{"formula": "Rb2TeO4(001) slab", "sg": "Pnma", "xc": "ML-r2SCAN+rVV10", "E_vac − E_VBM [eV]": 5.78}
{"formula": "Na3VNb2O6(0001) slab", "sg": "R-3m", "xc": "ML-r2SCAN", "E_vac − E_VBM [eV]": 2.48}
{"formula": "Li4Cu2TaVS8(110) slab", "sg": "P-4m2", "xc": "ML-r2SCAN+rVV10", "E_vac − E_VBM [eV]": 4.64}
{"formula": "AgYO2(10-3) slab", "sg": "P21", "xc": "ML-r2SCAN", "E_vac − E_VBM [eV]": 4.90}
{"formula": "MgHgBr4", "sg": "I41cd", "case": "(100) surface", "xc": "ML-r2SCAN", "E_vac − E_VBM [eV]": 7.15}
{"formula": "PdZn15P32(100) slab", "sg": "P1", "xc": "ML-r2SCAN", "E_vac − E_VBM [eV]": 4.97}
{"formula": "KBr(211) slab", "sg": "Pm-3n", "xc": "ML-r2SCAN+rVV10", "E_vac − E_VBM [eV]": 5.84}
{"formula": "Mn3Fe2Ge3O12 garnet(100) slab", "xc": "ML-r2SCAN", "E_vac − E_VBM [eV]": 5.40}
{"formula": "ZnSc2GeO6(10-14) slab", "sg": "R3", "xc": "ML-r2SCAN", "E_vac − E_VBM [eV]": 6.67}
{"formula": "Ti3GeO7(011) slab", "sg": "P21/m", "xc": "ML-r2SCAN", "E_vac − E_VBM [eV]": 6.44}
{"formula": "RbBiHgTe3(010) slab", "sg": "Cmcm", "xc": "ML-r2SCAN+rVV10", "E_vac − E_VBM [eV]": 3.50}
{"formula": "CoTaF6(01-12) slab", "sg": "R-3", "xc": "ML-r2SCAN+rVV10", "E_vac − E_VBM [eV]": 5.23}
{"formula": "Na3Sr2PaSe6(201) slab", "sg": "C2/m", "xc": "ML-r2SCAN+rVV10", "E_vac − E_VBM [eV]": 4.70}
{"formula": "Rb4SrBr6(11-20) slab", "sg": "R-3c", "xc": "ML-r2SCAN+rVV10", "E_vac − E_VBM [eV]": 6.13}
{"formula": "Mg3Zn12AlOF31(101) slab", "sg": "P1", "xc": "ML-r2SCAN+rVV10", "E_vac − E_VBM [eV]": 7.55}
{"formula": "ordered CdTe0.25Se0.75(101) slab", "sg": "I-42m", "xc": "ML-r2SCAN", "E_vac − E_VBM [eV]": 5.82}
{"formula": "Na2Co2Ru2O9(10-10) slab", "sg": "P-3c1", "xc": "ML-r2SCAN", "E_vac − E_VBM [eV]": 4.95}
{"formula": "Na5Tl2In3F16(1-10) slab", "sg": "P1", "xc": "ML-r2SCAN", "E_vac − E_VBM [eV]": 6.76}
{"formula": "Fe6MoO12(01-1) slab", "sg": "P-1", "xc": "ML-r2SCAN", "E_vac − E_VBM [eV]": 6.55}
{"formula": "NiO", "sg": "Fm-3m", "case": "(100) surface", "xc": "ML-r2SCAN+U", "E_vac − E_VBM [eV]": 5.21}
{"formula": "Ge3P4(100) slab", "sg": "I-42m", "xc": "ML-r2SCAN", "E_vac − E_VBM [eV]": 5.31}
{"formula": "SnGe2O6(110) slab", "sg": "P42/mnm", "xc": "ML-r2SCAN+rVV10", "E_vac − E_VBM [eV]": 7.92}
{"formula": "Li2CaSnS4(101) slab", "sg": "I-42m", "xc": "ML-r2SCAN", "E_vac − E_VBM [eV]": 5.57}
{"formula": "Li12Mg3Ti2Zr7N18(010) slab", "sg": "Cm", "xc": "ML-r2SCAN", "E_vac − E_VBM [eV]": 3.87}
{"formula": "CsAlBiSb(001) slab", "sg": "P212121", "xc": "ML-r2SCAN", "E_vac − E_VBM [eV]": 2.23}
{"formula": "GeAsTe3(0001) slab", "sg": "R-3", "xc": "ML-r2SCAN+rVV10", "E_vac − E_VBM [eV]": 5.01}
{"formula": "SbP3O9(011) slab", "sg": "C2221", "xc": "ML-r2SCAN+D4", "E_vac − E_VBM [eV]": 7.70}
{"formula": "K3Se5", "sg": "P1", "case": "(01-1) surface", "xc": "ML-r2SCAN+rVV10", "E_vac − E_VBM [eV]": 4.11}
{"formula": "Cu2InGaSeS3(001) slab", "sg": "P1", "xc": "ML-r2SCAN", "E_vac − E_VBM [eV]": 5.24}
{"formula": "Rb6PdPb2F14(010) slab", "sg": "Pbam", "xc": "ML-r2SCAN", "E_vac − E_VBM [eV]": 5.18}
{"formula": "LiCd4P3(0001) slab", "sg": "R-3m", "xc": "ML-r2SCAN+rVV10", "E_vac − E_VBM [eV]": 3.61}
{"formula": "TlIn5S6(101) slab", "sg": "P21/m", "xc": "ML-r2SCAN+rVV10", "E_vac − E_VBM [eV]": 5.41}